Formula  Space group  Functional  max. phonon frequency [cm-1]
Ca2FeGdO5  Ima2  ML-r2SCAN+U  746
LaSbO3  R3c  ML-DFT (r2SCAN)  662
Ag2MgSiSe2Te2  Fmm2  ML-DFT (r2SCAN)  401
BaAlHgIrO6  Cm  ML-DFT (r2SCAN)  777
Hf6Ta3N2  C2/m  ML-DFT (r2SCAN)  525
Mn3Cu2SnF18  P2_1/c  ML-r2SCAN+U  686
Lu2Be2GeO7  P-421m  ML-DFT (r2SCAN)  1034
BaSeO2  P-42_1m  ML-r2SCAN+rVV10  721
Ba3FeRhO6  R-3c  ML-r2SCAN+U  585
CsSm2CuSe4  Cmcm  ML-r2SCAN+rVV10  216
Na2SrMg(TaO4)2  C2/c  ML-DFT (r2SCAN)  896
C12H21NO  P2_1  ML-r2SCAN+rVV10  3290
Ba5In4Se4S7  P3c1  ML-r2SCAN+rVV10  362
potassium bismuthate  R-3  ML-DFT (r2SCAN)  581
Nb2Al3  P-3m1  ML-DFT (r2SCAN)  388
CuTi2Se4  Fd-3m  ML-DFT (r2SCAN)  291